Approximate values from a learned model for possibly hypothetical materials.

At the ML-r2SCAN+rVV10 level, the 1L bismuth oxyiodide/antimony(0001) interface shows a unrelaxed work of separation of 0.23 J/m².
At the ML-r2SCAN+U+rVV10 level, Cs2WCl6 (C2/m) shows a hole mass of 6.4 m_e.
At the ML-r2SCAN+rVV10 with HSE06 band edges level, W(110) on CaSnO3(001) (orthorhombic perovskite structure) shows an electron barrier of 0.24 eV.
According to ML-r2SCAN+rVV10, glassy SiSbSeS (atomic ratio Si:Sb:Se:S = 38:4:47:11) (remark: a learned potential made the glass) has a density of 3.14 g/cm³.
At the ML-r2SCAN level, crystalline iridium mononitride/a-HfSiO4 (remark: a learned potential made the glass) shows a unrelaxed work of separation of 1.04 J/m².
According to ML-r2SCAN+rVV10, Bi2MnHo2Na2S8 (Cc, no. 9) (remark: without LO-TO splitting) has a top optical phonon of 307 cm⁻¹.
According to ML-r2SCAN, Rh2Ge on boron phosphide (001) has an interface energy of 0.94 J/m².
At the ML-HSE06 level, a tin vacancy defect (VSn) in SnZnP2 (R-3, no. 148) (remark: further charges may be stable) shows a transition level above valence band (+1/0) of 0.32 eV.
At the ML-r2SCAN level, NbTaSrS4 (Pbcm, no. 57) (temperature: 300) shows a mean lattice thermal conductivity with one isotope of each element at 300 K by the Boltzmann equation in r2SCAN of 8.4 W/(m K).
At the ML-r2SCAN with HSE06 band edges level, a zinc antisite on the tantalum site (ZnTa) in Ta2ZnO6 (P42/mnm, no. 136) (Δμ at the growth limit of lowest defect ΔHf) (remark: further charges may be stable) shows a formation energy with Fermi level in mid gap of 0.96 eV.
According to ML-r2SCAN, CaBeSi2N4 (I-4, no. 82) has a bulk modulus of 182 GPa.
According to ML-DD-RSH-CAM, Ca3B13N15 (R3m, no. 160) has a predicted band gap of 4.75 eV.
At the ML-r2SCAN level, BeAgPS4 (P21/c, no. 14) shows an electronic permittivity of 5.31.
According to ML-r2SCAN+rVV10, C6H12O (Pc) has a bulk modulus of 11.1 GPa.
According to ML-r2SCAN, In4ZrYSr2O8 (P31m, no. 157) has a predicted band gap of 0.00 eV.
At the ML-r2SCAN+rVV10 level, the (21-34) surface of Ba2SSe (R-3m) (from the bulk band edges) shows an ionization potential of 4.64 eV.
At the ML-r2SCAN+rVV10 with HSE06 band edges level, bismuth(01-12) deposited on cubic lanthanum aluminate (110) (remark: this method failed a lab check) shows an electron barrier of 1.42 eV.
At the ML-r2SCAN level, the (104) In8AuY2 surface (P4/mmm, no. 123) shows a surface energy of 0.65 J/m².
According to ML-r2SCAN+rVV10, the bismuth oxychloride (001)/Ag3Sn(100) interface (remark: this method failed a lab check) has a work of separation of 0.39 J/m².
According to ML-r2SCAN, GdSiGeTe3S4 (R-3, no. 148) (remark: without LO-TO splitting) has a top optical phonon of 570 cm⁻¹.
According to ML-r2SCAN, Ga and La on each other's sites in La3GaO6 (Pnnm) (charge: 0) has an energy to exchange two nearby atoms of 3.21 eV.
At the ML model of a dielectric-dependent hybrid + SOC level, Ba0.5Ca0.5TiO3/BiAl0.25Sc0.75O3 on SrZr0.75Ti0.25O3(001) (remark: this method failed a lab check) shows a hole barrier from the first layer into the second of -0.60 eV.
At the ML-PBEsol level, Pt2Bi2Ag5Sr5 (Pnma, no. 62) shows a shear modulus of 23.8 GPa.
According to ML-r2SCAN, AlGdTeO6 (P-31c, no. 163) (temperature: 300 K) has an isotopically pure lattice thermal conductivity of 10.3 W/(m K).